crystal; space group; case; functional; remark; ionization potential [eV]
RbF; Fm-3m; (210) surface, from the bulk band edges; ML-DFT-HSE06; -; 7.2
(101) Zr₂Pd₂InBi surface; No. 122; from the bulk band edges; ML-DFT-HSE06; -; 4.2
(101) MgZrN₂ surface; No. 141; from the bulk band edges; ML-DFT-HSE06; -; 4.6
(12-2) K₃Te₂PdO₂F₈ surface; No. 2; from the bulk band edges; ML-r2SCAN+rVV10; -; 6.0
(21-3) B₄Ti₃O₁₂ surface; No. 2; from the bulk band edges; ML-DFT-r2SCAN; -; 7.8
(011) La₆OsRuO₁₄ surface; No. 20; from the bulk band edges; ML-DFT-r2SCAN; -; 4.8
tuite (Ca₃(PO₄)₂); -; (0001) surface, from the bulk band edges; ML-DFT-HSE06; -; 5.5
(101) ZnAl₂SiN₄ surface; No. 121; from the bulk band edges; ML-DFT-HSE06; -; 6.7
(001) Ca₂SnO₄ surface; No. 138; from the bulk band edges; ML-DFT-r2SCAN; -; 5.2
(10-10) InSb surface; No. 186; from the bulk band edges; ML-r2SCAN+rVV10; -; 4.6
(010) Ba₄ZrSb₄ surface; No. 2; from the bulk band edges; ML-r2SCAN+rVV10; -; 3.3
SrAl2Te4; Cccm; (010) surface, from the bulk band edges; ML-r2SCAN+rVV10; -; 4.3
Ni(ClO4)2; R-3; (01-12) surface, from the bulk band edges; ML-DFT-r2SCAN; -; 8.9
(110) BaOF surface; No. 12; from the bulk band edges; ML-DFT-HSE06; -; 4.9
(11-1) Sc₂Ge₂O₇ surface; No. 15; from the bulk band edges; ML-DFT-r2SCAN; -; 7.9
(201) SrNdCuS₃ surface; No. 62; from the bulk band edges; ML-DFT-HSE06; 4f levels left out; 5.3
(001) ordered In₁.₅Ga₀.₅S₃ surface; No. 5; from the bulk band edges; ML-r2SCAN+rVV10; -; 6.6
(001) Ba₂Yb(InO₃)₂Cl surface; No. 11; from the bulk band edges; ML-DFT-HSE06; -; 6.0
(0001) CaZnTeS surface; No. 160; from the bulk band edges; ML-DFT-r2SCAN; -; 5.6
SrMgGeO4; Pnma; (110) surface, from the bulk band edges; ML-DFT-HSE06; -; 7.8
C6H8F5NS; P-1; (010) surface, from the bulk band edges; ML-DFT-HSE06; -; 6.5
Ge(SeO4)2; P-3; (0001) surface, from the bulk band edges; ML-DFT-HSE06; -; 10.6
CaNiTi2O6; C2/c; (110) surface, from the bulk band edges; ML-r2SCAN+U; -; 7.0
Ba2Yb(BO3)2Cl; P21/m; (001) surface, from the bulk band edges; ML-DFT-r2SCAN; -; 4.6